Estimates for ideal, clean interfaces

At the surrogate r2SCAN+rVV10 level, NiAl(110) deposited on SbI3(01-12) (remark: this method failed a lab check: work of separation) shows a work of separation of 1 J m-2. According to surrogate r2SCAN+rVV10, Ti3B4(001) deposited on ZrAl3(001) has a work of separation of 2.78 J m-2. At the surrogate r2SCAN+rVV10 level, FePt(001) deposited on Ti2InN(0001) shows a work of separation of 5.54 J m-2. At the surrogate r2SCAN+rVV10 level, P63/mmc TaS2(0001) on Pm-3n Mo3Ga(111) shows a work of separation of 2.36 J m-2. At the surrogate r2SCAN+rVV10 level, Cu(110) deposited on wurtzite CuI(11-20) (remark: this method failed a lab check: work of separation) shows a work of separation of 1.2 J m-2. According to surrogate r2SCAN+rVV10, P6222 NbGe2(10-10) on Im-3m Cr(110) has a work of separation of 3.41 J m-2. At the surrogate r2SCAN+rVV10 level, RbPrSe2(10-14) deposited on KHgF3(110) shows a work of separation of 1.16 J m-2. According to surrogate r2SCAN+rVV10, a film of Tl(0001) on anti-CdI2-type Nb2C(0001) (remark: this method has passed no lab check, and failed one on pairs that react) has a work of separation of 2.35 J m-2. According to surrogate r2SCAN+rVV10, Nb3Pt(111) deposited on Ho(0001) has a work of separation of 3.78 J m-2. According to surrogate r2SCAN+rVV10, Fe4N(110) deposited on LaCuO3(01-12) has a work of separation of 5.17 J m-2. At the surrogate r2SCAN+rVV10 level, Bi2Te3(0001) deposited on KH(110) shows a work of separation of 0.31 J m-2. At the surrogate r2SCAN+rVV10 level, Pm-3m ZrRu(100) on P63/mmc NbSe2(0001) shows a work of separation of 3.08 J m-2. According to surrogate r2SCAN+rVV10, P-6m2 WN(10-10) on P42/mnm MnF2(101) (remark: this method failed a lab check: work of separation) has a work of separation of 1.04 J m-2. According to surrogate r2SCAN+rVV10, body-centered cubic W(100) deposited on Zr(0001) has a work of separation of 5.35 J m-2. According to surrogate r2SCAN+rVV10, LiPd(10-10) deposited on Ge(100) (remark: this method failed a lab check: work of separation) has a work of separation of 3.07 J m-2. At the surrogate r2SCAN+rVV10 level, hexagonal Co(0001) deposited on ZrRh3(111) shows a work of separation of 4.24 J m-2. At the surrogate r2SCAN+rVV10 level, Pm-3m TiTc(100) on Fm-3m Ag(110) shows a work of separation of 2.87 J m-2. According to surrogate r2SCAN+rVV10, TiAl(001) deposited on Ta2C(01-11) has a work of separation of 4.29 J m-2. According to surrogate r2SCAN+rVV10, P-6m2 GaSe(0001) on Pm-3m RbCaF3(100) has a work of separation of 0.25 J m-2. According to surrogate r2SCAN+rVV10, Hf(10-10) deposited on ZrS2(0001) (remark: this method failed a lab check: work of separation) has a work of separation of 2.23 J m-2. According to surrogate r2SCAN+rVV10, P-3m1 Pr2O2S(01-11) on Pnma YCuS2(100) has a work of separation of 0.76 J m-2. At the surrogate r2SCAN+rVV10 level, V3Si(110) deposited on LaMg3(111) shows a work of separation of 2.79 J m-2. At the surrogate r2SCAN+rVV10 level, Ti2AlC(0001) deposited on Mg2Sn(111) (remark: this method failed a lab check: work of separation) shows a work of separation of 2.21 J m-2. At the surrogate r2SCAN+rVV10 level, IrO2(110) deposited on MnPd(001) shows a work of separation of 4.04 J m-2. According to surrogate r2SCAN+rVV10, Ti2GaN(0001) deposited on LiAlSi(110) (remark: this method failed a lab check: work of separation) has a work of separation of 3.17 J m-2. According to surrogate r2SCAN+rVV10, Ti(0001) deposited on Ti6O(0001) has a work of separation of 4.71 J m-2. At the surrogate r2SCAN+rVV10 level, P63/mcm Hf5Si3(10-10) on Im-3m K(110) shows a work of separation of 0.99 J m-2. According to surrogate r2SCAN+rVV10, Li(111) deposited on Ti2O(0001) has a work of separation of 2.7 J m-2. According to surrogate r2SCAN+rVV10, HgIn(01-12) deposited on FeSi2(010) (remark: this method failed a lab check: work of separation) has a work of separation of 1.71 J m-2. At the surrogate r2SCAN+rVV10 level, cubic TaN(100) deposited on SnS2(0001) (remark: this method failed a lab check: work of separation) shows a work of separation of 1.61 J m-2. At the surrogate r2SCAN+rVV10 level, FeNi3(110) deposited on Cr2AlC(10-10) shows a work of separation of 2.72 J m-2. According to surrogate r2SCAN+rVV10, NiGe(101) deposited on Ir2Si(010) has a work of separation of 3.61 J m-2.